Output of a DFT surrogate for possibly hypothetical materials (not calculations).

[ML-r2SCAN] Ga1 Pr3 Sm2 Te9 in Pnma: compression modulus = 49.3 GPa
[ML-r2SCAN] Ag2 Ba1 Ga2 Mo1 in P3̄m1: compression modulus = 69 GPa
[ML-r2SCAN] Hf2 Mn1 Ni1 P6 Sb1 in Fm3̄m: compression modulus = 114 GPa
[ML-r2SCAN] Sr2Ir3PdAu3 in P-31m: compression modulus = 127 GPa
[ML-r2SCAN] Al3 Hf3 N5 P10 Zr6 in Cm: compression modulus = 132 GPa
[ML-r2SCAN] Hf1 Pd3 Pt4 in I4cm: compression modulus = 224 GPa
[ML-PBEsol] Br1 Ru3 in P321: compression modulus = 77 GPa
[ML-r2SCAN] Al1 Pt2 Sn1 in I4/mmm: compression modulus = 161 GPa